# Surrogate-model predictions for possibly hypothetical materials (not first-principles results)

ML-BEEF-vdW, on RPBE's structures predicts that the (100) surface of Hf₂NbFe₅B₂ (#127) has a H adsorption energy (BEEF-vdW) of -0.93 eV.
ML-r2SCAN meta-GGA predicts that the (0001) surface of Ni₂Cu₃Zn₄Cr (#160) has a DFT-r2SCAN adsorption energy of atomic carbon of 3.22 eV.
ML-RPBE gives the (11-20) surface of YbPtP (P-6m2) an energy of chlorine adsorption with the revised Perdew–Burke–Ernzerhof (RPBE) functional of -1.77 eV.
an ML model of the study of adsorption in HSE06+D4 (starting from r²SCAN's structures) predicts that the (001) surface of Ba₃Pt₂Bi₄ (#12) has a HSE06+D4 adsorption energy of hydrogen of -0.29 eV.
an ML model of the study of adsorption in HSE06 (starting from r²SCAN's structures) predicts that the (022̄1) surface of Ti₅C₄N (#166) has an O adsorption energy (HSE06) of 0.06 eV.
ML-RPBE gives the (101̄0) surface of Gd₂Ti₃HgIrPt (#157) an energy of hydrogen adsorption with the revised Perdew–Burke–Ernzerhof (RPBE) functional of -0.78 eV.
an ML model of the study of adsorption in HSE06 (starting from r²SCAN+rVV10's structures) gives the (110) surface of Ta₂PdSe₇ (#12) an O adsorption energy (HSE06) of 1.52 eV.
ML-RPBE gives the (100) surface of YZr3S4 (Pm-3m) an energy of nitrogen adsorption with the revised Perdew–Burke–Ernzerhof (RPBE) functional of -0.11 eV.
ML-BEEF-vdW, on RPBE's structures predicts that the (101̄) surface of Sc₂In₄O₉ (#12) has a H adsorption energy (BEEF-vdW) of 0.13 eV.
ML-RPBE gives the (0001) surface of Pr₃P₂O (#164) an energy of nitrogen adsorption with the revised Perdew–Burke–Ernzerhof (RPBE) functional of -0.53 eV.
ML-RPBE gives the (100) surface of La2ZnScSe5 (Cmc21) an energy of hydrogen adsorption with the revised Perdew–Burke–Ernzerhof (RPBE) functional of -0.34 eV.
ML-RPBE gives the (0001) surface of NiPt₂Sn₆ (#164) an energy of adsorption of CH₃ (GGA-RPBE) of 0.95 eV.
ML-r2SCAN meta-GGA gives the (001) surface of TaMg₃B₄ (#25) a DFT-r2SCAN adsorption energy of atomic nitrogen of -0.97 eV.
ML-RPBE predicts that the (201) surface of CeNi₉In₂ (#127) has an energy of hydrogen adsorption with the revised Perdew–Burke–Ernzerhof (RPBE) functional of -0.69 eV.
ML-r2SCAN meta-GGA gives the (213) surface of Fe₆Pd (#139) a DFT-r2SCAN H₂O adsorption energy of -0.56 eV.
ML-r2SCAN meta-GGA gives the (112̄0) surface of Sr₅CuAs₄IrPd (#160) a DFT-r2SCAN NH₃ adsorption energy of -0.94 eV.
ML-r2SCAN meta-GGA predicts that the (131) surface of LaNiHf2 (Cmmm) has a DFT-r2SCAN CO adsorption energy of -3.29 eV.
an ML model of the study of adsorption in HSE06+D4 (starting from r²SCAN's structures) gives the (31-3) surface of Te2Ag5Ir5 (C2/m) a HSE06+D4 adsorption energy of hydrogen of -0.78 eV.
an ML model of the study of adsorption in HSE06+D4 (starting from r²SCAN's structures) gives the (331) surface of BiAu2Ga (Fm-3m) a HSE06-D4 adsorption energy of OH of 0.07 eV.
an ML model of the study of adsorption in HSE06 (starting from r²SCAN's structures) gives the (101̄3) surface of Tl₄Au₆Se₅ (#190) a F adsorption energy (HSE06) of 0.44 eV.
ML-r2SCAN meta-GGA predicts that the (210) surface of ordered CdTe₀.₂₅Se₀.₇₅ (#215) has a DFT-r2SCAN adsorption energy of atomic hydrogen of 0.86 eV.
an ML model of the study of adsorption in HSE06+D4 (starting from r²SCAN's structures) predicts that the (112̄0) surface of TiNb₂Se₄S₂ (#156) has a HSE06+D4 adsorption energy of nitrogen of -0.03 eV.
ML-BEEF-vdW, on RPBE's structures gives the (121) surface of Mg₄Ge (#87) an O adsorption energy (BEEF-vdW) of -2.01 eV.
ML-RPBE predicts that the (112̄3) surface of Sb₇Te (#166) has an energy of hydrogen adsorption with the revised Perdew–Burke–Ernzerhof (RPBE) functional of 0.31 eV.